| Compound | Space group | Theory | Remark | Result |
|---|---|---|---|---|
| rhombohedral magnesium beryllium carbide (Mg₂BeC) | R3m, #160 | ML-DFT-r2SCAN | - | estimated electronic band gap 0.00 eV |
| W(110) on Ga2O3(11−20) (corundum structure) | - | ML-r2SCAN+rVV10 | this method failed a lab check | ideal work of separation (W_sep) 2.73 J m-2 |
| triclinic CsSiTe₂ | P1, #1 | ML-DFT-r2SCAN | - | electronic dielectric permittivity εel (r2SCAN meta-GGA) 4.64 |
| orthorhombic F₂S₄Zn₅(010) slab | Pmn2₁, #31 | ML-DFT-r2SCAN | - | ionization potential 7.00 eV |
| junction between β-Al₀.₇₅In₀.₂₅GaO₃ and β-Al₁.₂₅Ga₀.₇₅O₃ (substrate: β-Al₀.₅Ga₁.₅O₃(010)) | - | an ML model of a dielectric-dependent hybrid + SOC | this method failed a lab check | valence band discontinuity ΔEv (positive if higher in β-Al₀.₇₅In₀.₂₅GaO₃) 0.10 eV |
| cubic Sc-Ti-Co compound Sc₃TiCo₄ | Im3̄m, #229 | ML-r2SCAN, quasi-harmonic to first order | - | r2SCAN-calculated average linear thermal expansivity at T = 300 K 10.0 ×10⁻⁶ K⁻¹ |
| rhombohedral Al₂Ga₄Gd₂Hf₃O₁₈ | R3̄c, #167 | ML-DFT-r2SCAN | - | static dielectric constant κ 22.9 |
| orthorhombic manganese iron ruthenium oxide (Mn₂FeRuO₆) | Ibca, #73 | ML-DFT-HSE06 | - | estimated electronic band gap 0.92 eV |
| O5Al2Pb | I4/mmm | ML-DFT-PBEsol | - | rigidity modulus 71 GPa |
| AuGaO2 | P63/mmc | ML-DFT-r2SCAN | - | rigidity modulus 60 GPa |
| amorphous S₀.₆₅Te₀.₂₄P₀.₀₇Sn₀.₀₄ | - | ML-r2SCAN+rVV10 | a learned potential made the glass | energy of formation 0.00 eV/atom |
| cubic Nb-Mn-Fe compound NbMn₄Fe | F4̄3m, #216 | ML-DFT-r2SCAN | - | intraband plasma frequency 2.05 eV |